Estimates, from a fitted model

Table. ML-estimated bulk modulus K [gigapascals].
Ca3Fe2O6 140
Na2MnSe2 (Ibam) 29
Co2.55Ni0.45V2O8 120
CeWO4 130
Zr2Ge (I4/mcm) 120
Mn(CTl)2 52
DyMnSe3 (Pnma) 64
Ba5Mg6H22 38
GaNi4S8 90
GdCoO3 180
Zr1.07Ge1.93Rh2 (P42/mnm) 170
Co0.983Sr0.017CO3 120
Eu4Ag2I8O7 41
GeRuO3 200
Rb5V3SbF23 15
CaMnSiAu2O7 90